Formula  Symmetry  Case  Method  Formation energy [eV]
LaTe3 (lanthanum tritelluride)  Cmcm, no. 63  neutral La vacancy (V_{La}), La-rich  ML-r²SCAN+rVV10  7.06
NdBiSb6S12  Pmn2_1, no. 31  neutral Sb vacancy (V_{Sb}), Sb-rich  ML-r²SCAN  2.09
ZnGaAlTiN4  Pc, no. 7  neutral Al vacancy (V_{Al}), Al-rich  ML-r²SCAN  9.09
Zr4GeN2S  P-6m2, no. 187  neutral S vacancy (V_{S}), S-rich  ML-r²SCAN  3.82
Hf4MgN2  Cmcm, no. 63  neutral N vacancy (V_{N}), N-rich  ML-r²SCAN  4.35
YBiCoS5  Pmc2_1, no. 26  neutral S vacancy (V_{S}), S-rich  ML-r²SCAN+rVV10  0.25
CaIr4Sn6  I-42m  neutral Sn vacancy, Sn-rich  ML-r²SCAN  1.97
Ba2PdSn  Cccm, no. 66  neutral Ba vacancy (V_{Ba}), Ba-rich  ML-r²SCAN  1.90
Ti5MnIr6  Immm, no. 71  neutral Ti vacancy (V_{Ti}), Ti-rich  ML-r²SCAN  2.75
Ir15Fe16Ni17  F-43m, no. 216  neutral Ni vacancy (V_{Ni}), Ni-rich  ML-r²SCAN  0.95
Bi3Al5O12  Ia-3d  neutral Al vacancy, Al-rich  ML-r²SCAN  9.82
BiCoMn2O6  P2_1, no. 4  neutral O vacancy (V_{O}), O-rich  ML-r²SCAN+U  2.70